Sn5Sr2O8 (Immm) by ML-HSE06 -> estimated band gap 1.6 eV
Cu2MnAsS2Se2 (Cm) by ML-HSE06 -> estimated band gap 0.0 eV
C7H9FO3 (P-1) by ML-DD-r2SCANH with spin-orbit coupling -> estimated band gap 7.5 eV
Sn6BN4 (R3m) by ML-HSE06 -> estimated band gap 0.0 eV
Cd3Tb6Hf2Te16 (C2/m) by ML-HSE06 (remark: 4f levels left out) -> estimated band gap 1.1 eV
ordered CuFeSe1.5S0.5 (Cm) by ML-HSE06 -> estimated band gap 1.2 eV
GeTe8 (P21/m) by ML-HSE06 -> estimated band gap 0.0 eV
CaMg2ZrTi2PtO11 (C2) by ML-HSE06 -> estimated band gap 3.9 eV
AsCrSiO5 (Pnma) by ML-HSE06 -> estimated band gap 4.1 eV
PbMg2S4 (I41/a) by ML-HSE06 -> estimated band gap 1.4 eV
ZrCu(PO4)2 (P-1) by ML-HSE06 -> estimated band gap 4.1 eV
Cs3LuH6 (I4/m) by ML-HSE06 -> estimated band gap 3.9 eV
Mn2TcO6 (P-31m) by ML-HSE06 -> estimated band gap 1.2 eV
Ni5BiSe6S2 (R3m) by ML-HSE06 -> estimated band gap 0.0 eV
PbSe2 (Pa-3) by ML-HSE06 -> estimated band gap 0.8 eV
ordered Ba1.2Ca0.8H4Pd (Pnma) by ML-HSE06 -> estimated band gap 2.0 eV
Rb6Li2Cu4Po3S3 (Amm2) by ML-HSE06 -> estimated band gap 1.9 eV
Ho2SiO4(SeO4) (I-4m2) by ML-HSE06 (remark: 4f levels left out) -> estimated band gap 5.6 eV
BiSbS3 (P-43m) by ML-DD-r2SCANH with spin-orbit coupling -> estimated band gap 1.3 eV
Cd5Ge8O21 (I-4m2) by ML-HSE06 -> estimated band gap 3.6 eV
Sc3MnP2 (Pnma) by ML-HSE06 -> estimated band gap 0.0 eV
MnScTiO5 (P212121) by ML-HSE06 -> estimated band gap 3.0 eV
K3LiOsO4 (C2/c) by ML-HSE06 -> estimated band gap 2.3 eV
LaSb3O9 (P21/m) by ML-HSE06 -> estimated band gap 3.6 eV